Surrogate-model predictions

- Ti₃O(0001) grown on Ho₂O₂Se(0001): ML-r2SCAN+rVV10 (remark: this method failed a lab check: work of separation) work of separation 2.75 J/m2
- CuPd(110) deposited on ditantalum silicide (112): ML-r2SCAN+rVV10 (remark: this method has passed no lab check, and failed one on pairs that react) work of separation 4.01 J/m2
- TiAlN₂(001) [rock salt (100)] grown on cubic gallium nitride (110): ML-r2SCAN+rVV10 (remark: this method failed a lab check: work of separation) work of separation 2.26 J/m2
- TmIn₃(111) grown on rhombohedral copper aluminum oxide (112̄0): ML-r2SCAN+rVV10 (remark: this method failed a lab check: work of separation) work of separation 1.29 J/m2
- Bi₂OS₂(001) grown on CaCd₂Sb₂(0001): ML-r2SCAN+rVV10 work of separation 0.51 J/m2
- cesium(110) grown on V₆C₅(0001): ML-r2SCAN+rVV10 work of separation 1.07 J/m2
- yttrium fluorosulfide (0001) grown on RbSmO₂(101̄4): ML-r2SCAN+rVV10 work of separation 1.13 J/m2
- P3221 SiO2(10-10) on P-3m1 SrMg2Sb2(0001): ML-r2SCAN+rVV10 work of separation 1.93 J/m2
- krypton difluoride (101) grown on gallium phosphide (100): ML-r2SCAN+rVV10 work of separation 3.22 J/m2
- CuPd(110) deposited on polar orthorhombic hafnia-type hafnium oxide (110): ML-r2SCAN+rVV10 (remark: this method failed a lab check: a work of adhesion's change between two substrates) work of separation 1.62 J/m2
- lead(II) oxide (100) grown on barium tungstate (101): ML-r2SCAN+rVV10 work of separation 0.44 J/m2
- Nb₅Se₄(100) grown on lanthanum tristannide (110): ML-r2SCAN+rVV10 work of separation 0.93 J/m2
- silver tetrafluoroaurate (112) grown on ceria(111): ML-r2SCAN+rVV10 work of separation 0.73 J/m2
- Fm-3m Ag(100) on Fm-3m YB12(111): ML-r2SCAN+rVV10 work of separation 2.43 J/m2
- SmRh(110) grown on nickel carbide (011̄2): ML-r2SCAN+rVV10 work of separation 3.47 J/m2
- Co₂FeAl(110) grown on scandium antimonide (100): ML-r2SCAN+rVV10 work of separation 2.15 J/m2